Crystal  Method  Interface dipole [eV]
Fm-3m Ag(100) on Pmn21 Cu2ZnSiS4(110)  ML-r²SCAN+rVV10  -0.11
FeP₂(010) [Pnnm] grown on 6H SiC(0001)B  ML-r²SCAN+rVV10  0.07
Be(101̄0) [P6₃/mmc] grown on AlGa₃N₄(010) [Cm] [wurtzite (11-20)]  ML-r²SCAN+rVV10  0.48
Fm-3m SrS(100) on R-3c AlF3(01-12)  ML-r²SCAN+rVV10  -1.56
KF(100) [Fm3̄m] grown on BAs(100) [F4̄3m]  ML-r²SCAN+rVV10  -0.45
InGa₃N₄(010) [Cm] [wurtzite (11-20)] grown on WO₃(001) [P4/nmm]  ML-r²SCAN+rVV10  -0.73
Sr₃P₂O₈(0001) [R3̄m] grown on SrSe(100) [Fm3̄m]  ML-r²SCAN+rVV10  -1.83
CuAl₂(110) [I4/mcm] grown on SiO₂(100) [P4₁2₁2], lattice match 4  ML-r²SCAN+rVV10  -1.38
P4/nmm BiOF(001) on Pa-3 MgTe2(100), fit 2  ML-r²SCAN+rVV10  -1.10
CaSO₄(100) [Cmcm] grown on Sm₂O₂Te(101) [I4/mmm]  ML-r²SCAN+rVV10  0.89
Fm-3m LaTe(100) on P4/nmm WO3(001)  ML-r²SCAN+rVV10  -3.28
Pnma Ni3B(010) on Pm-3m BaSnO3(110), fit 2  ML-r²SCAN+rVV10  -0.10
Ar(111) [Fm3̄m] grown on MgBr₂(0001) [P3̄m1]  ML-r²SCAN+rVV10  -0.05
P-4m2 CdZnTe2(100) [zincblende (110)] on Fm-3m BaS(100)  ML-r²SCAN+rVV10  1.55
Si(100) [Fd3̄m] grown on BaSnO₃(110) [Pm3̄m], lattice match 2  ML-r²SCAN+rVV10  0.50
RuO₂(100) [P4₂/mnm] grown on InSe(0001) [P6₃/mmc]  ML-r²SCAN+rVV10  0.35
K₂Se₃(010) [Cmc2₁] grown on Si(100) [Fd3̄m], lattice match 3  ML-r²SCAN+rVV10  -1.82
F-43m InAs(110) on Fm-3m PbSe(100)  ML-r²SCAN+rVV10  0.51
PrHg(100) [Pm3̄m] grown on CaGeN₂(001) [I4̄2d]  ML-r²SCAN+rVV10  0.03
ZnSe(110) [F4̄3m] grown on SrS(100) [Fm3̄m]  ML-r²SCAN+rVV10  1.54
Ho₂O₂Se(0001) [P3̄m1] grown on BaI₂(001) [Pnma]  ML-r²SCAN+rVV10  0.08
Au(110) [Fm3̄m] grown on AgCoO₂(101̄0) [P6₃/mmc]  ML-r²SCAN+rVV10  0.03
R-3m CaCN2(11-20) on I-42d CuInS2(101)  ML-r²SCAN+rVV10  -2.04
P-3m1 La2O3(0001) on P63/mmc SrAgP(10-12), fit 2  ML-r²SCAN+rVV10  -0.47